ML estimates

monoclinic RbGeF5 (C2/c, #15) by ML-DFT (r2SCAN) => formation energy -2.87 eV atom⁻¹
Rb3AuO (Pnma) by ML-DFT (r2SCAN) (remark: without LO-TO splitting) => highest-frequency Γ mode without LO–TO splitting 305 cm⁻¹
triclinic CsRbUSe2S2 (P1, #1), (101) face by ML-r2SCAN+rVV10 => surface energy per unit area 0.31 J/m2
tetragonal SrPd(CN)4 (I4/m, #87), Rh-for-Sr substitution by ML-r2SCAN with HSE06 band edges (remark: further charges may be stable) => (1+/0) charge transition level above the VBM 1.15 eV
TlNb3Re3Se8 (R3) by ML-hybrid DFT (HSE06) => predicted energy band gap 0.64 eV
tetragonal WB(001)/cubic AlAs(110) stack by ML-r2SCAN+rVV10 with HSE06 band edges (remark: this method failed a lab check) => electron injection barrier 0.66 eV
Y4MgGeSi2 (Cmmm) by ML-DFT (r2SCAN) => ρ(300 K) 64 micro-ohm cm
tetragonal HgBeSe2 (I-42d, #122) by ML-r2SCAN+rVV10 => formation energy -0.57 eV atom⁻¹